Compound  Space group  Case  Functional  Diffusion energy barrier [eV]
ordered Hg0.5Zn0.5Te  Ibam, #72  tellurium vacancy migration, ion charge: -2, path: the easiest  ML-r2SCAN+rVV10 on a learned potential's paths  1.01
YAg3Cl6  R-3, #148  chlorine diffusing interstitially, ion charge: -1, path: the easiest  ML-r2SCAN+rVV10 on a learned potential's paths  0.28
Ruddlesden-Popper Ba2ZrS4  -  sulfur vacancy migration, ion charge: -2, path: the easiest  ML-r2SCAN+rVV10 on a learned potential's paths  0.66
BaTa2S6  C222_1, #20  barium vacancy migration, ion charge: 2, path: the easiest  ML-r2SCAN on a learned potential's paths  1.29
Sr3SiGe2  Pnma, #62  strontium vacancy migration, path: the easiest  ML-r2SCAN on a learned potential's paths  0.72
La2MgIr4Ge4  Cmcm, #63  germanium diffusing interstitially, path: the easiest  ML-r2SCAN on a learned potential's paths  0.60
ScZn2O2(PO4)  Pnma, #62  zinc diffusing interstitially, ion charge: 2, path: the easiest  ML-r2SCAN on a learned potential's paths  0.49
Ba5Fe3F19  I4/m  F migration by the vacancy mechanism, charge: -1, path: the easiest  ML-r2SCAN+U on a learned potential's paths  0.30
Na2Ti6Zn2O15  P4_122, #91  zinc diffusing interstitially, ion charge: 2, path: the easiest  ML-HSE06 on a learned potential's paths  0.66
Mg3Zn3Sn3BiSbO16  P4_2/nnm, #134  magnesium vacancy migration, ion charge: 3, path: the easiest  ML-HSE06 on a learned potential's paths  2.19
MgSc2O4  Fd-3m, #227  magnesium vacancy migration, ion charge: 2, path: the easiest  ML-r2SCAN on a learned potential's paths  1.07
Ba4Zr3GeO12  I4mm  Ba migration by the interstitial mechanism, charge: 2, path: the easiest  ML-r2SCAN on a learned potential's paths  0.29
YSc(BO3)2  R-3, #148  boron vacancy migration, ion charge: 3, path: the easiest  ML-r2SCAN on a learned potential's paths  1.88
CdAs2  C2/c, #15  cadmium vacancy migration, ion charge: 2, path: the easiest  ML-r2SCAN on a learned potential's paths  0.82
CaSi2O4  P2_1/c, #14  calcium vacancy migration, ion charge: 2, path: the easiest  ML-r2SCAN+U on a learned potential's paths  1.92
Mn3Al2  P4_132, #213  manganese diffusing interstitially, path: the easiest  ML-r2SCAN on a learned potential's paths  0.60
Co3MnSe4  P-43m, #215  cobalt vacancy migration, ion charge: 1, path: the easiest  ML-HSE06 on a learned potential's paths  1.03
Ba3In2Ge4  C2/m, #12  germanium diffusing interstitially, path: the easiest  ML-r2SCAN on a learned potential's paths  0.52
Ca2ZnO3  P-3m1, #164  calcium vacancy migration, ion charge: 1, path: the easiest  ML-r2SCAN on a learned potential's paths  0.97
YPd2P  Pnma, #62  palladium diffusing interstitially, path: the easiest  ML-r2SCAN on a learned potential's paths  0.30
AgInS2  I-42d  Ag migration by the vacancy mechanism, charge: 1, path: the easiest  ML-r2SCAN+rVV10 on a learned potential's paths  0.58
Sr2Pt(OH)8  P321, #150  platinum vacancy migration, ion charge: 3, path: the easiest  ML-r2SCAN on a learned potential's paths  2.52
NaN·H2O  Cmcm, #63  sodium diffusing interstitially, ion charge: 1, path: the easiest  ML-HSE06 on a learned potential's paths  0.31
TaGe2  Cmcm, #63  germanium vacancy migration, path: the easiest  ML-r2SCAN on a learned potential's paths  0.34